Rough figures, taken from calculations and perturbed at random

wurtzite GaN, Sn hopping between interstitial positions, +4 charge state | approximate HSE06 hybrid DFT (remark: In r2SCAN a form with the displaced host atom further from the guest, or the host further rearranged, lies up to 0.5 eV below the lowest compact form) | migration barrier (within the (0 0 1) plane) 2.01 eV
SiO2 in P3221, C migration by the interstitial mechanism, α-quartz, charge 0 | approximate HSE06 hybrid DFT (remark: The r2SCAN search in 72 sites also met a path whose top is at only about 2.5 eV; The lowest form's or the saddle's largest moves, in the smaller cell and then in HSE06, add up to over 0.8 Å, so HSE06's value is less sure) | migration barrier (in all three dimensions) 3.31 eV
diamond-cubic Ge, diffusion of Ge-site C via Ge vacancies, neutral | approximate r2SCAN meta-GGA (remark: The final single points moved r2SCAN's barrier by -0.16 eV, so it depends on the k-points, or on which electronic state a run finds; At the lowest form or the saddle a carrier is only weakly bound, and spreads over much of the supercell) | migration barrier (in all three dimensions) 1.84 eV
orthorhombic F3Y, W hopping between interstitial positions, +2 charge state, unpaired electrons: 2 | approximate r2SCAN meta-GGA | migration barrier (along [0 1 0]) 1.7 eV
zincblende GaSb, Pt hopping between interstitial positions, neutral | approximate r2SCAN meta-GGA | migration barrier (in all three dimensions) 1 eV
bcc Nb, diffusion of Nb-site Pt via Nb vacancies | approximate r2SCAN meta-GGA | migration barrier (in all three dimensions) 1.96 eV
Al in Fm-3m, N migration by the interstitial mechanism, fcc | approximate r2SCAN meta-GGA | migration barrier (in all three dimensions) 1.37 eV
zircon-type O4SiZr, diffusion of O-site C via O vacancies, -2 charge state | approximate r2SCAN meta-GGA | migration barrier (in all three dimensions) 4.3 eV
zincblende AsB, diffusion of As-site P via As vacancies, +1 charge state | approximate r2SCAN meta-GGA (remark: r2SCAN's barrier changed by +0.53 eV from the smaller supercell to the larger, so it may not be converged in the cell's size; The final single points moved r2SCAN's barrier by -0.16 eV, so it depends on the k-points, or on which electronic state a run finds; In r2SCAN the search met a form with two or more host atoms on other elements' sites, 4.3 eV under the path's top; In r2SCAN a state with 2 unpaired electrons is lower at the lowest form or the saddle, and no path was calculated in it) | migration barrier (in all three dimensions) 6.01 eV
zincblende BN, diffusion of B-site Fe via B vacancies, -3 charge state, unpaired electrons: 1 | approximate r2SCAN meta-GGA | migration barrier (in all three dimensions) 4.72 eV
rocksalt NTi, diffusion of N-site As via N vacancies | approximate r2SCAN meta-GGA | migration barrier (in all three dimensions) 3.3 eV
rhombohedral AlLaO3, diffusion of O-site Cl via O vacancies, +3 charge state | approximate r2SCAN meta-GGA (remark: The guest and the vacancy have formal charges of one sign, so they may repel, and be kept together only by the definition) | migration barrier (in all three dimensions) 0.98 eV
bixbyite O3Y2, Au hopping between interstitial positions, +1 charge state | approximate r2SCAN meta-GGA | migration barrier (in all three dimensions) 0.74 eV
4H-CSi, Sn hopping between interstitial positions, +2 charge state | approximate r2SCAN meta-GGA | migration barrier (within the (0 0 1) plane) 3.25 eV
θ-Al2O3, Li hopping between interstitial positions, +1 charge state | approximate r2SCAN meta-GGA | migration barrier (along [0 1 0]) 0.27 eV
ordered zincblende In0.5Ga0.5As, Zr hopping between interstitial positions, +2 charge state | approximate r2SCAN meta-GGA | migration barrier (within the (0 0 1) plane) 0.81 eV
bulk 2H-MoS2, Zn hopping between interstitial positions, neutral | approximate HSE06 hybrid DFT | migration barrier (within the (0 0 1) plane) 0.44 eV
polar orthorhombic HfO2, diffusion of Hf-site Sn via Hf vacancies, -4 charge state | approximate HSE06 hybrid DFT (remark: The r2SCAN search in the smaller supercell gave a path whose top lies 0.5 eV above this path's highest saddle in that same cell; The r2SCAN search in 96 sites also met a path whose top is at only about 2.2 eV) | migration barrier (along [0 0 1]) 2.83 eV
β-Ga2O3, Ar hopping between interstitial positions, neutral | approximate HSE06 hybrid DFT | migration barrier (along [0 1 0]) 0.07 eV
ZnS in F-43m, Ar migration by the interstitial mechanism, zinc-blende, charge 0 | approximate HSE06 hybrid DFT (remark: The lowest form's or the saddle's largest moves, in the smaller cell and then in HSE06, add up to over 0.8 Å, so HSE06's value is less sure) | migration barrier (in all three dimensions) 0 eV
ZnTe in F-43m, Ge migration by the interstitial mechanism, zinc-blende, charge +2 | approximate HSE06 hybrid DFT | migration barrier (in all three dimensions) 1.94 eV
rutile O2Ti, Cu hopping between interstitial positions, +1 charge state | approximate r2SCAN meta-GGA | migration barrier (along [0 0 1]) 0.22 eV
tetragonal O2Zr, H hopping between interstitial positions, -1 charge state | approximate r2SCAN meta-GGA | migration barrier (in all three dimensions) 0.9 eV